Values estimated by a neural network for real and hypothetical materials:

Calculations on ZnNb3Ru4 [P63mc, #186] with ML-DFT-r2SCAN yield a bulk resistivity at room temperature of 96 μΩ·cm.
With ML-r2SCAN+rVV10, we obtain for 1L HfSe2 contacted by Tl (10-10) a work per unit area to rigidly separate the interface of 0.5 J/m2.